Estimated by a model fitted to DFT

ML-r²SCAN+rVV10 run on P42/mnm V8N(100) on P6/mmm TaB2(10-11) finished: interface separation energy = 5.71 J m⁻²
ML-r²SCAN+rVV10 run on Pbcn Mo2C(010) on Cmcm NbB(001) finished: interface separation energy = 4.68 J m⁻²
ML-r²SCAN+rVV10 run on Fm-3m Cu(100) on I4/mmm Th2N2Te(103) (remark: this method failed a lab check: work of separation) finished: interface separation energy = 1.62 J m⁻²
ML-r²SCAN+rVV10 run on Pd₇Se₂(001)/SrSnO₃(001) stack (remark: this method failed a lab check: work of separation) finished: interface separation energy = 1.3 J m⁻²